Properties predicted by machine learning for known or invented materials (not calculations)

formula; theory; unrelaxed work of adhesion [J/m²]
SnSe monolayer/graphite interface; ML-r2SCAN+rVV10; 0.35
SnO monolayer/W (100) interface; ML-r2SCAN+rVV10; 2.70
WSSe monolayer (Se side down)/ZrSiTe interface; ML-r2SCAN+rVV10; 0.29
InSe monolayer/Cu3Au (111) interface; ML-r2SCAN+rVV10; 0.65
phosphorene monolayer/Pd (110) interface; ML-r2SCAN+rVV10; 3.29
MoSi2N4 monolayer/Pt (111) interface; ML-r2SCAN+rVV10; 0.55
phosphorene monolayer/In (001) interface; ML-r2SCAN+rVV10; 0.47
BiOI monolayer/ZrSiTe interface; ML-r2SCAN+rVV10; 0.22
GaS monolayer/Zr (0001) interface; ML-r2SCAN+rVV10; 5.73
ZrSe2 monolayer/Cu (110) interface; ML-r2SCAN+rVV10; 1.13
MoSe2 monolayer/Ag (110) interface; ML-r2SCAN+rVV10; 0.77
BiOBr monolayer/MoSi2 (110) interface; ML-r2SCAN+rVV10; 0.51